ML estimates (not first-principles results).

1. orthorhombic IrSe2 (Pnma, #62): ML-DFT-r2SCAN intraband plasma frequency 1.19 eV